Output of a DFT surrogate.

Within ML-HSE06 + SOC, the Al0.5625Ga0.4375As/In0.5625Al0.4375As interface, coherently strained to (110)-oriented GaAs (remark: this method failed a lab check) is found to have an electron barrier from the first layer into the second of -0.37 eV.

MgSe0.125Te0.875/ZnSe on CdTe(001) was studied in ML-HSE06 + SOC (remark: this method failed a lab check), where its electron barrier from the first layer into the second equals -1.33 eV.

Within ML-HSE06 + SOC, Hg0.1875Zn0.8125S0.125Te0.875/In0.75Al0.25As on GaSb(001) (remark: this method failed a lab check) is found to have an electron barrier from the first layer into the second of -0.70 eV.

the In0.25Al0.75As0.75Sb0.25/MgSe interface, coherently strained to (001)-oriented GaAs was studied in ML-HSE06 + SOC (remark: this method failed a lab check), where its electron barrier from the first layer into the second equals 0.04 eV.

GaP0.3125Sb0.6875/In0.75Al0.25As on InP(110) was studied in ML-HSE06 + SOC (remark: this method failed a lab check), where its electron barrier from the first layer into the second equals -0.47 eV.

the AlAs0.8125Sb0.1875/Al0.5Ga0.5P interface, coherently strained to (001)-oriented InP was studied in ML-HSE06 + SOC (remark: this method failed a lab check), where its electron barrier from the first layer into the second equals -0.30 eV.

Within ML-HSE06 + SOC, In0.1875Al0.8125As/In0.0625Al0.9375As0.9375Sb0.0625 on InP(110) (remark: this method failed a lab check) is found to have an electron barrier from the first layer into the second of 0.01 eV.

the Si0.375Ge0.5625Sn0.0625/Si0.9375Sn0.0625 interface, coherently strained to (001)-oriented Si was studied in ML-HSE06 + SOC (remark: this method failed a lab check), where its electron barrier from the first layer into the second equals -0.21 eV.

Within ML-HSE06 + SOC, the Hg0.3125Mg0.6875S/Al0.8125Ga0.1875As interface, coherently strained to (110)-oriented Ge (remark: this method failed a lab check) is found to have an electron barrier from the first layer into the second of 0.71 eV.

the Hg0.5Zn0.375Mg0.125S/AlAs0.25Sb0.75 interface, coherently strained to (110)-oriented Ge was studied in ML-HSE06 + SOC (remark: this method failed a lab check), where its electron barrier from the first layer into the second equals 0.59 eV.

the Al0.9375Ga0.0625P/In0.0625Al0.9375As0.1875P0.8125 interface, coherently strained to (001)-oriented In0.25Al0.75As was studied in ML-HSE06 + SOC (remark: this method failed a lab check), where its electron barrier from the first layer into the second equals 0.10 eV.

the GaP0.1875Sb0.8125/InAs interface, coherently strained to (001)-oriented In0.0625Ga0.9375Sb was studied in ML-HSE06 + SOC (remark: this method failed a lab check), where its electron barrier from the first layer into the second equals -0.69 eV.

the GaAs/In0.25Al0.75As0.25P0.75 interface, coherently strained to (001)-oriented Al0.5625Ga0.4375P was studied in ML-HSE06 + SOC (remark: this method failed a lab check), where its electron barrier from the first layer into the second equals -0.40 eV.

Within ML-HSE06 + SOC, Al0.75Ga0.25Sb/In0.625Ga0.375As0.5625Sb0.4375 on Al0.125Ga0.875Sb(001) (remark: this method failed a lab check) is found to have an electron barrier from the first layer into the second of -1.12 eV.

Within ML-HSE06 + SOC, Hg0.3125Zn0.5Mg0.1875Se/Zn0.3125Cd0.6875S0.9375Se0.0625 on InP(110) (remark: this method failed a lab check) is found to have an electron barrier from the first layer into the second of 0.14 eV.

the In0.25Al0.125Ga0.625As/Al0.625Ga0.375As0.6875Sb0.3125 interface, coherently strained to (001)-oriented In0.84Al0.16As was studied in ML-HSE06 + SOC (remark: this method failed a lab check), where its electron barrier from the first layer into the second equals 0.71 eV.

Within ML-HSE06 + SOC, the InP/Al0.25Ga0.75As0.75Sb0.25 interface, coherently strained to (001)-oriented InP (remark: this method failed a lab check) is found to have an electron barrier from the first layer into the second of 0.20 eV.

the InAs0.3125P0.6875/In0.5Ga0.5As0.5Sb0.5 interface, coherently strained to (001)-oriented ZnSe0.5625Te0.4375 was studied in ML-HSE06 + SOC (remark: this method failed a lab check), where its electron barrier from the first layer into the second equals 0.17 eV.

Zn0.375Mg0.625Se0.625Te0.375/In0.1875Al0.25Ga0.5625As0.4375P0.5625 on GaAs(001) was studied in ML-HSE06 + SOC (remark: this method failed a lab check), where its electron barrier from the first layer into the second equals -0.01 eV.

Within ML-HSE06 + SOC, the AlAs/In0.0625Ga0.9375As0.8125P0.1875 interface, coherently strained to (110)-oriented GaP (remark: this method failed a lab check) is found to have an electron barrier from the first layer into the second of 0.42 eV.

the MgSe0.375Te0.625/Cd0.0625Mg0.9375Se0.375Te0.625 interface, coherently strained to (001)-oriented CdS0.375Te0.625 was studied in ML-HSE06 + SOC (remark: this method failed a lab check), where its electron barrier from the first layer into the second equals -0.09 eV.

Ge/Si0.15625Ge0.84375 on Si0.5625Ge0.4375(001) was studied in ML-HSE06 + SOC (remark: this method failed a lab check), where its electron barrier from the first layer into the second equals -0.05 eV.

the Zn0.5Mg0.5Se/Hg0.0625Zn0.9375S0.8125Te0.1875 interface, coherently strained to (001)-oriented Ge was studied in ML-HSE06 + SOC (remark: this method failed a lab check), where its electron barrier from the first layer into the second equals -0.26 eV.

the Si0.40625Ge0.59375/Si0.9375Sn0.0625 interface, coherently strained to (110)-oriented Si0.75Ge0.25 was studied in ML-HSE06 + SOC (remark: this method failed a lab check), where its electron barrier from the first layer into the second equals -0.23 eV.

the In0.625Al0.375As0.5Sb0.5/Zn0.4375Cd0.3125Mg0.25S0.125Se0.875 interface, coherently strained to (110)-oriented InP0.5Sb0.5 was studied in ML-HSE06 + SOC (remark: this method failed a lab check), where its electron barrier from the first layer into the second equals -0.26 eV.

Within ML-HSE06 + SOC, the InP/MgS0.375Se0.625 interface, coherently strained to (001)-oriented InP (remark: this method failed a lab check) is found to have an electron barrier from the first layer into the second of 0.84 eV.

the In0.3125Ga0.6875As/Hg0.5625Mg0.4375S interface, coherently strained to (110)-oriented In0.75Al0.25P was studied in ML-HSE06 + SOC (remark: this method failed a lab check), where its electron barrier from the first layer into the second equals -0.23 eV.

Within ML-HSE06 + SOC, the In0.8125Ga0.1875As/In0.25Ga0.75As0.5Sb0.5 interface, coherently strained to (001)-oriented InP (remark: this method failed a lab check) is found to have an electron barrier from the first layer into the second of 0.49 eV.

Within ML-HSE06 + SOC, the MgS0.8125Se0.1875/AlAs0.9375Sb0.0625 interface, coherently strained to (001)-oriented GaAs (remark: this method failed a lab check) is found to have an electron barrier from the first layer into the second of -0.17 eV.

Al0.375Ga0.625N/In0.125Al0.375Ga0.5N on ZnO(0001) was studied in ML-HSE06 + SOC (remark: this method failed a lab check), where its electron barrier from the first layer into the second equals -0.32 eV.

the In0.1875Al0.8125As0.8125P0.1875/In0.375Al0.625P interface, coherently strained to (001)-oriented GaAs was studied in ML-HSE06 + SOC (remark: this method failed a lab check), where its electron barrier from the first layer into the second equals -0.11 eV.

the Al0.625Ga0.375Sb/In0.25Al0.75As interface, coherently strained to (001)-oriented AlAs0.25Sb0.75 was studied in ML-HSE06 + SOC (remark: this method failed a lab check), where its electron barrier from the first layer into the second equals -0.40 eV.